Surrogate-model predictions

Crystal; Functional; Remark; Work of separation (WoS) [J/m^2]
CsCl-type LiTl(100)/α-Cr2O3(10-11); ML-estimated r2SCAN+rVV10; this method failed a lab check: work of separation; 2.3
orthorhombic Ag3PS4(010)/trigonal CaMg2As2(0001); ML-estimated r2SCAN+rVV10; -; 0.7
hexagonal CdSe(11-20)/rhombohedral Sb2Te3(0001); ML-estimated r2SCAN+rVV10; -; 0.2
Immm V3B4(110) on Pm-3m Pd3Sn(110); ML-estimated r2SCAN+rVV10; -; 3.5
trigonal PtSe2(0001)/orthorhombic BaH2(100); ML-estimated r2SCAN+rVV10; this method failed a lab check: work of separation; 0.5
tetragonal NbTe4(110)/orthorhombic Ca2SnO4(101); ML-estimated r2SCAN+rVV10; this method failed a lab check: work of separation; 0.6
cubic TmAu(111)/tetragonal ZrSiS(001); ML-estimated r2SCAN+rVV10; -; 1.6
hexagonal Cd(10-10)/hexagonal Ni3N(11-21); ML-estimated r2SCAN+rVV10; -; 2.5